Properties predicted by machine learning

Calculations on the (210) surface of Ag2S (Pnma) with ML-r²SCAN+rVV10 yield an ionization energy of 5.5 eV.

Calculations on the Si$_{0.25}$Ge$_{0.75}$–Si$_{0.875}$Sn$_{0.125}$ heterointerface (substrate: Si$_{0.5}$Ge$_{0.5}$(110)) with ML-HSE06+SOC (remark: this method failed a lab check) yield an electron barrier from the first layer into the second of -0.3 eV.

With ML-r²SCAN, we obtain for the (01-12) surface of Hf4Sc9N7 (R-3) a work function of 3.0 eV.

With ML-HSE06+SOC, we obtain for Hg0.4375Cd0.1875Mg0.375Te/Zn0.375Mg0.625Te on MgTe(110) (remark: this method failed a lab check) a hole barrier from the first layer into the second of 0.4 eV.

With ML-r²SCAN with HSE06 band edges, we obtain for the 3C-SiC(110)–Tb interface (remark: this method failed a lab check; 4f levels left out) an electron barrier of 0.7 eV.

With an ML model of a learned potential, we obtain for SiMgO$_{x}$ glass (Si:Mg = 83:17) a density of 2.3 g/cm³.

Calculations on the (111) surface of Ca3TlN (Pm-3m) with ML-r²SCAN yield a work function of 3.4 eV.

Calculations on La4Cu4O4SeS3 (P4mm) with ML-r²SCAN yield an electron effective mass of 0.6 electron masses.

With ML-r²SCAN, we obtain for a (1$\bar{1}$0) slab of triclinic sodium vanadium trioxide (NaVO$_{3}$) (P$\bar{1}$, No. 2) an ionization energy of 7.0 eV.

Calculations on the GaP–In$_{0.125}$Al$_{0.75}$Ga$_{0.125}$P$_{0.8125}$Sb$_{0.1875}$ heterointerface (substrate: Ge(110)) with ML-HSE06+SOC (remark: this method failed a lab check) yield an electron barrier from the first layer into the second of -0.1 eV.

With ML-r²SCAN, we obtain for GeSb2Se4 (R3m) an electronic permittivity by r2SCAN of 26.

With ML-r²SCAN+D3, we obtain for Ge–As–Te glass (51 at.% Ge, 15 at.% As and 34 at.% Te) (remark: a learned potential made the glass) a formation energy of 0.1 eV/atom.

With ML-r²SCAN+rVV10 with HSE06 band edges, we obtain for the PtS$_{2}$ monolayer/AuAl$_{2}$(111) interface (remark: this method failed a lab check) an electron barrier of 1.0 eV.

Calculations on the 3C-SiC(110)–YGa$_{6}$ interface with ML-r²SCAN yield an interface energy of 1.7 J/m².

Calculations on hexagonal PtLuP (P$\bar{6}$m2, No. 187) with ML-r²SCAN yield a phonon-limited resistivity at 300 K of 27 μΩ cm.

Calculations on monoclinic Sn$_{4}$Cd$_{3}$Mg$_{9}$S$_{16}$ (Cm, No. 8) with ML-HSE06+D3 yield an estimated band gap of 1.9 eV.